Learned estimates of DFT results for known or invented materials (not simulated directly).

K<sub>5</sub>ZrW<sub>3</sub>O<sub>13</sub>F (P-1, No. 2)
functional: ML-DFT-r2SCAN
direction-averaged phonon thermal conductivity of the isotopically pure crystal at 300 K from the Boltzmann transport equation with r2SCAN: 0.66 W/m-K

Ba3Ce2Al4Ag2Se13 (P1)
functional: ML-DFT-r2SCAN
direction-averaged phonon thermal conductivity of the isotopically pure crystal at 300 K from the Boltzmann transport equation with r2SCAN: 0.51 W/m-K

Sc<sub>5</sub>O<sub>7</sub>(OH) (P6<sub>3</sub>mc, No. 186), 300 K
functional: ML-DFT-r2SCAN
isotopically pure lattice thermal conductivity: 5.8 W/m-K

Sc<sub>2</sub>BC<sub>2</sub>F (Pnma, No. 62), 300 K
functional: ML-DFT-r2SCAN
isotopically pure lattice thermal conductivity: 13.8 W/m-K

BeGe(BO<sub>3</sub>)<sub>2</sub> (R-3, No. 148), 300 K
functional: ML-DFT-r2SCAN
isotopically pure lattice thermal conductivity: 27.4 W/m-K

Sr4GeSi (R-3m), at 300 K
functional: ML-DFT-r2SCAN
isotopically pure lattice thermal conductivity: 3.21 W/m-K

Na(ClO<sub>2</sub>)F<sub>2</sub> (Cmcm, No. 63), 300 K
functional: ML-DFT-r2SCAN
isotopically pure lattice thermal conductivity: 1.42 W/m-K

LiTi<sub>6</sub>In<sub>7</sub>O<sub>23</sub> (Fd-3m, No. 227), 300 K
functional: ML-DFT-r2SCAN
isotopically pure lattice thermal conductivity: 2.50 W/m-K

CsRbYAsBi2 (P212121), temperature: 300
functional: ML-DFT-r2SCAN
direction-averaged phonon thermal conductivity of the isotopically pure crystal at 300 K from the Boltzmann transport equation with r2SCAN: 0.35 W/m-K

Ba<sub>3</sub>CaRu<sub>2</sub>Se<sub>9</sub> (C2/c, No. 15), 300 K
functional: ML-DFT-r2SCAN
isotopically pure lattice thermal conductivity: 0.66 W/m-K

CdTe (F-43m, No. 216), temperature: 300
functional: ML-r²SCAN+rVV10
direction-averaged phonon thermal conductivity of the isotopically pure crystal at 300 K from the Boltzmann transport equation with r2SCAN: 5.6 W/m-K

C<sub>4</sub>H<sub>4</sub>CaO<sub>6</sub> (C2/c, No. 15), 300 K
functional: ML-DFT-r2SCAN
isotopically pure lattice thermal conductivity: 2.10 W/m-K

Ba<sub>3</sub>Be<sub>2</sub>Si<sub>2</sub>N<sub>6</sub> (C2/c, No. 15), 300 K
functional: ML-DFT-r2SCAN
isotopically pure lattice thermal conductivity: 5.0 W/m-K

BeV<sub>2</sub>O<sub>6</sub> (P4<sub>2</sub>/mnm, No. 136), temperature: 300
functional: ML-DFT-r2SCAN
direction-averaged phonon thermal conductivity of the isotopically pure crystal at 300 K from the Boltzmann transport equation with r2SCAN: 4.7 W/m-K

Er(OF)<sub>2</sub>Br (P2<sub>1</sub>/m, No. 11), 300 K
functional: ML-r²SCAN+rVV10
isotopically pure lattice thermal conductivity: 2.78 W/m-K

Bi<sub>4</sub>Zr<sub>3</sub>O<sub>12</sub> (C2/m, No. 12), temperature: 300
functional: ML-DFT-r2SCAN
direction-averaged phonon thermal conductivity of the isotopically pure crystal at 300 K from the Boltzmann transport equation with r2SCAN: 1.74 W/m-K

CdCr2Se4 (Fd-3m), at 300 K
functional: ML-DFT-r2SCAN
isotopically pure lattice thermal conductivity: 8.7 W/m-K

HgSiO<sub>3</sub> (P-4c2, No. 116)
functional: ML-DFT-r2SCAN
direction-averaged phonon thermal conductivity of the isotopically pure crystal at 300 K from the Boltzmann transport equation with r2SCAN: 2.24 W/m-K

SrAl<sub>2</sub>Te<sub>2</sub>Se<sub>2</sub>S<sub>6</sub> (P6<sub>3</sub>/mmc, No. 194), 300 K
functional: ML-r²SCAN+rVV10
isotopically pure lattice thermal conductivity: 1.64 W/m-K

HfSn<sub>3</sub>O<sub>8</sub> (Cmmm, No. 65), 300 K
functional: ML-DFT-r2SCAN
isotopically pure lattice thermal conductivity: 32.3 W/m-K

TaMnO<sub>4</sub> (C2/m, No. 12), 300 K
functional: ML-r²SCAN+U
isotopically pure lattice thermal conductivity: 10.2 W/m-K

Ca2Cr3In3F22 (R-3), at 300 K
functional: ML-DFT-r2SCAN
isotopically pure lattice thermal conductivity: 1.67 W/m-K

Ca3Y6Se4S8 (C2)
functional: ML-DFT-r2SCAN
direction-averaged phonon thermal conductivity of the isotopically pure crystal at 300 K from the Boltzmann transport equation with r2SCAN: 3.8 W/m-K

Rb<sub>2</sub>Ba<sub>3</sub>Ta<sub>2</sub>W<sub>2</sub>O<sub>15</sub> (P-3m1, No. 164), temperature: 300
functional: ML-DFT-r2SCAN
direction-averaged phonon thermal conductivity of the isotopically pure crystal at 300 K from the Boltzmann transport equation with r2SCAN: 2.47 W/m-K